Machine-learning estimates, not calculations

- Ta$_{3}$AlC$_{2}$ (0001)/AlN (0001)A junction: ML-r²SCAN+rVV10 (remark: this method failed a lab check: work of separation) work of separation 4.37 J/m²
- VN (100)/RhTe (10-10) junction: ML-r²SCAN+rVV10 work of separation 0.77 J/m²
- MoP$_{2}$ (010)/TbTe (100) junction: ML-r²SCAN+rVV10 work of separation 1.37 J/m²
- InTe (100)/Ir$_{3}$Ge$_{7}$ (100) junction: ML-r²SCAN+rVV10 work of separation 1.16 J/m²